Estimates, from a fitted model

A: BaAg2Sn0.94Ge0.06Se3S has an ML-estimated ion-clamped dielectric constant of 7.4.
% Ca2Fe12O22Sr2 (R-3m): ML-estimated high-frequency permittivity = 4.5